Approximate values from a learned model for real and hypothetical materials (not first-principles results):

| Compound | Space group | Functional | Enthalpy of formation [eV per atom] |
|---|---|---|---|
| Sr5O3 | #166 | ML-r²SCAN+rVV10 | -2.2 |